Estimates for ideal, clean interfaces

Ca₃SiO (100)/ZnSe (110) junction by ML-predicted r²SCAN+rVV10 -> work of interfacial separation 1.3 J/m²
Ag (110)/MgWO₄ (110) junction by ML-predicted r²SCAN+rVV10 (remark: this method failed a lab check: work of separation) -> work of interfacial separation 0.56 J/m²
BeO (112̄0) covered by Mg (0001) by ML-predicted r²SCAN+rVV10 (remark: this method failed a lab check: a work of adhesion's change between two substrates) -> work of separation (WoS) 0.29 J/m²
HfRu (100)/Fe (110) junction by ML-predicted r²SCAN+rVV10 -> work of interfacial separation 4.36 J/m²